Calculated results with some random noise added

Task: estimate the approximate HSE06 result for Cl on C's site next to N on C's site in 4H-SiC.
Answer: transition level below conduction band (0/-1) 0 eV